Estimated by a model fitted to DFT

| formula | space group | case | theory | result |
|---|---|---|---|---|
| 4H-SiC | P63mc | Sc on Si's site next to interstitial Si | ML-predicted HSE06 | binding energy ((Sc_Si-Si_i)^{0} from Sc_Si^{-} + Si_i^{+}, positive means attraction) 1.1 eV |
| monoclinic hafnium oxide | P2_1/c, no. 14 | Re-for-Hf substitution adjacent to a Sc-for-Hf substitution (Re_Hf–Sc_Hf) | ML-HSE06 | binding energy (EF at the CBM, positive means attraction) -0.47 eV |